Surrogate-model predictions for materials that may not exist.

When ordered BaMg0.875Cd0.125S2 in Pm, No. 6 is calculated with ML-r2SCAN+rVV10, the bulk elastic modulus is 49 GPa.
When Sn31C33 in P3m1, No. 156 is calculated with ML-r2SCAN, the bulk elastic modulus is 127 GPa.
When Sc2Mn(SeO4)2·6H2O in P21/c is calculated with ML-r2SCAN+U+rVV10, the bulk elastic modulus is 46 GPa.
We ran ML-r2SCAN on Hf2V3Mn in R-3m, No. 166 and found that its bulk elastic modulus is 124 GPa.
When LiAl20Ga5Fe7Sn in F-43m, No. 216 is calculated with ML-r2SCAN, the bulk elastic modulus is 105 GPa.
We ran ML-r2SCAN on Zn3S3Cl in Pm-3m and found that its bulk elastic modulus is 77 GPa.
When InCuP4W4O24 in P-1 is calculated with ML-r2SCAN+U, the bulk elastic modulus is 65 GPa.
We ran ML-r2SCAN+rVV10 on Ge2S3F in R3 and found that its bulk elastic modulus is 20 GPa.
We ran ML-r2SCAN on Pt5AgHf4 in Imm2 and found that its bulk elastic modulus is 185 GPa.
When Ba4O(SeO3)Se2 in P-42m, No. 111 is calculated with ML-r2SCAN, the bulk elastic modulus is 45 GPa.
We ran ML-r2SCAN on TiCo2NiN in P4/mmm, No. 123 and found that its bulk elastic modulus is 223 GPa.
We ran ML-r2SCAN on Sn4Ge3TeS12 in P1, No. 1 and found that its bulk elastic modulus is 16 GPa.
We ran ML-r2SCAN on Sr2La2Y2CoPdPt2 in P4/mmm and found that its bulk elastic modulus is 53 GPa.
We ran ML-r2SCAN on MoMnRh2 in I4/mmm, No. 139 and found that its bulk elastic modulus is 221 GPa.
We ran ML-r2SCAN on Mg2Co3IrO10 in P2/m, No. 10 and found that its bulk elastic modulus is 162 GPa.
We ran ML-r2SCAN+U+rVV10 on AlVSe2O8 in P21/c and found that its bulk elastic modulus is 44 GPa.
We ran ML-r2SCAN on Zr16RhSi15O48 in P1, No. 1 and found that its bulk elastic modulus is 126 GPa.
When Ca6TiO8 in P21/c, No. 14 is calculated with ML-r2SCAN+rVV10, the bulk elastic modulus is 121 GPa.
When Ta2IrB2 in P4/mbm, No. 127 is calculated with ML-r2SCAN, the bulk elastic modulus is 316 GPa.
We ran ML-r2SCAN on ZrCoZn3 in P21/m, No. 11 and found that its bulk elastic modulus is 112 GPa.
When YInSe3 in Pnma, No. 62 is calculated with ML-r2SCAN, the bulk elastic modulus is 57 GPa.
We ran ML-r2SCAN on RaWO4 in P21/c and found that its bulk elastic modulus is 70 GPa.
We ran ML-r2SCAN on Rb2TiMn3O9 in P1, No. 1 and found that its bulk elastic modulus is 67 GPa.
We ran ML-r2SCAN+U on CaSbP4O12 in P-1, No. 2 and found that its bulk elastic modulus is 34 GPa.
We ran ML-r2SCAN on In2Ga5Mg in R-3c, No. 167 and found that its bulk elastic modulus is 51 GPa.
When V5RhGa6 in Cmmm is calculated with ML-r2SCAN, the bulk elastic modulus is 132 GPa.
We ran ML-r2SCAN on CoAlGe in R-3m, No. 166 and found that its bulk elastic modulus is 136 GPa.
When TaPd6Zn in Cmmm is calculated with ML-r2SCAN, the bulk elastic modulus is 191 GPa.
We ran ML-r2SCAN on TiMn18VH15C4 in P3m1, No. 156 and found that its bulk elastic modulus is 95 GPa.
When TlZr2O in P4/nmm, No. 129 is calculated with ML-r2SCAN, the bulk elastic modulus is 109 GPa.
When Rh4Ir3 in Pmn21, No. 31 is calculated with ML-r2SCAN, the bulk elastic modulus is 328 GPa.
When CaMo2Ge2C in P4/mmm is calculated with ML-r2SCAN, the bulk elastic modulus is 145 GPa.